{"compound": "Mn2HfMg", "space_group": "P3, #143", "method": "ML-r2SCAN meta-GGA", "plasma frequency [eV]": 1.67}
{"compound": "TaMoN(001)/tetragonal HfO2(001)", "method": "ML-r²SCAN+rVV10 with HSE06 band edges", "remark": "this method failed a lab check", "electron barrier [eV]": 1.42}
{"compound": "InSb0.4375P0.5625/CdSe0.875S0.125 heterojunction, (110) orientation, at the in-plane lattice constant of InAs", "method": "ML-HSE06 + SOC", "remark": "this method failed a lab check", "hole barrier from the first layer into the second [eV]": 1.12}
{"compound": "Ti2Zr3N4", "space_group": "P-3m1", "system": "(0001) surface", "method": "ML-RPBE", "adsorption energy of H by RPBE [eV]": -1.23}
{"compound": "HfInCl7 (110)", "space_group": "Pmc2_1, #26", "method": "ML-r²SCAN+rVV10", "ionization energy [eV]": 8.14}
{"compound": "MgZnTe2", "space_group": "Cm", "method": "ML-r²SCAN and r²SCAN+rVV10", "static dielectric constant": 8.7}
{"compound": "lanthanum yttrium oxide", "space_group": "R3c, #161", "system": "300 K", "method": "ML-r2SCAN meta-GGA", "isotopically pure lattice thermal conductivity [W/(m K)]": 5.4}
{"compound": "Sn3Sc/HfSiO4 stack, interfacial oxygen 7 nm⁻²", "method": "ML-r2SCAN meta-GGA", "remark": "a learned potential made the glass", "unrelaxed work of separation [J/m²]": 2.30}
{"compound": "Hf0.74Al0.26O1.075N0.53 glass", "method": "ML-r²SCAN+rVV10", "remark": "a learned potential made the glass", "formation energy [eV/atom]": -2.91}
{"compound": "AuCu4Sb", "space_group": "R3, #146", "method": "ML-r2SCAN meta-GGA", "shear modulus [GPa]": 30.3}
{"compound": "Ba4SbI5", "space_group": "Immm", "method": "ML-HSEsol", "remark": "without LO-TO splitting", "highest zone-center phonon [cm⁻¹]": 131}
{"compound": "Ta(111)/HfSe2 monolayer", "method": "ML-r²SCAN+rVV10", "unrelaxed work of separation [J/m²]": 1.89}
{"compound": "HoHg(110)/hexagonal Si3N4(10-10)", "method": "ML-r²SCAN+rVV10 with HSE06 band edges", "remark": "this method failed a lab check; 4f levels left out", "electron barrier [eV]": 3.32}
{"compound": "amorphous Si89La11 oxynitride with 15% N", "method": "ML-HSE06 hybrid DFT", "remark": "a learned potential made the glass", "predicted gap with tail states [eV]": 4.80}
{"compound": "amorphous Si97B3 oxide", "method": "ML-r2SCAN meta-GGA", "remark": "a learned potential made the glass", "static dielectric constant": 3.74}
{"compound": "Si0.52Y0.34Al0.14O0.936N0.55 glass", "method": "ML-r2SCAN meta-GGA", "remark": "a learned potential made the glass", "formation energy [eV/atom]": -2.52}